Estimates, from a fitted model

Columns: ML-estimated bulk modulus [GPa]; ML-estimated shear modulus [GPa]; ML-estimated room-temperature thermal conductivity [W m⁻¹ K⁻¹]; ML-estimated coefficient of linear thermal expansion [10⁻⁶/K]
monoclinic lanthanum praseodymium arsenide La₀.₉Pr₀.₁As₂ [No. 9], 65 36 1.3 12.6
tetragonal SrBa₂Tl₂Cu₂O₈ [No. 139], 107 47 1.7 13.2
Al0.29Ga0.71As [P63mc], 76 43 10 6.1
rubidium yttrium tin sulfide RbY₃Sn₂S₉, 39.2 21 1.3 13.1
bismuth molybdenum oxide BiMo₂O₅, 113 54 3.6 9.0
KNa7(CoO3)2 [C2/m], 49.8 20 2.1 22.9
Ta₀.₆₉O₀.₃₁P, 184 100 6.1 6.4
manganese copper palladium nitride Mn₃Cu₀.₂₆Pd₀.₇₄N₀.₉₂, 132 76 10 12.7
Ir0.67Co0.33O2 [P42/mnm], 257 80 28 6.0
BiMn2Cl5, 22.4 11 0.8 20.6
iron palladium sulfide Fe₈.₃Pd₀.₇S₈, 74 35 3.3 15.6
europium iron germanide EuFeGe₃, 73 45 9 14.9
nickel tungsten nitride Ni₂W₃N, 372 150 12 7.4
Mn₂.₄₃Fe₀.₄₇Ca₀.₁₂Al₁.₉₈Si₂.₈₅Ge₀.₁₅O₁₂, 179 100 4.0 5.9
orthorhombic Sc₀.₀₀₀₁Ga₁.₀₀₂Fe₀.₀₀₂₉HO₂ [No. 62], 134 80 6.3 9.9
barium silver carbide BaAgC₂, 38.6 18 4.2 12.4